Approximate values: calculated results with some random noise added.

Entry for a cubic LaSn$_3$ (110)/cubic GaP (110) junction (remark: this method failed a lab check: work of separation): approximate r2SCAN+rVV10 separation work = about 0.98 J m-2.
Q: What is the approximate r2SCAN+rVV10 separation work for a cubic MgPd (110)/orthorhombic InVO$_4$ (001) junction (remark: this method failed a lab check: work of separation)? A: about 1.9 J m-2.
[approximate r2SCAN+rVV10] The separation work for a rhombohedral InSe (0001)/cubic CdS (111)A junction is 0.07 J m-2.
The entry for F-43m CdTe(110) on F-43m NdPdBi(110) records the approximate r2SCAN+rVV10 separation work as 1.54 J m-2.
Approximate r2SCAN+rVV10 | I222 Ag2BaSnSe4(010) on F-43m GaAs(111)B | separation work | 0.30 J m-2
When a tetragonal Fe$_2$B (211)/cubic Si (110) junction (remark: this method failed a lab check: work of separation) is treated with approximate r2SCAN+rVV10, the separation work is 3.29 J m-2.
For the separation work of a cubic LaMg$_2$ (111)/rhombohedral Ca$_2$Pt$_3$O$_8$ (0001) junction (remark: this method failed a lab check: work of separation), approximate r2SCAN+rVV10 yields 6.45 J m-2.
If you need the separation work for P-1 Nb2Se9(001) on Pnma Cs2S(001), approximate r2SCAN+rVV10 gives about 1.24 J m-2.
The approximate r2SCAN+rVV10 result for the separation work of a hexagonal WC (10-11)/rhombohedral BiFeO$_3$ (11-20) junction (remark: this method failed a lab check: work of separation) is about 3.19 J m-2.
The approximate r2SCAN+rVV10 value of the separation work for a cubic VTc (110)/cubic PaN (110) junction is 3.48 J m-2.
Estimated separation work for C2/m Ni3Sn4(100) on Cmce CoGe2(201) (approximate r2SCAN+rVV10): 2.4 J m-2.
With exchange and correlation described by approximate r2SCAN+rVV10, the separation work for a cubic Cu$_3$Au (111)/monoclinic CuNbO$_3$ (021) junction (remark: this method failed a lab check: work of separation) is 0.97 J m-2.
The approximate r2SCAN+rVV10 functional places the ideal work of separation (W$_{sep}$) for Y (0001) on LaAlO$_3$ (10−10) (remark: this method failed its lab check) at 1.9 J m-2.
The approximate r2SCAN+rVV10 result for the separation work of a tetragonal ZnGa$_2$Se$_4$ (001)/trigonal La$_2$O$_2$S (01-11) junction is about 1.13 J m-2.
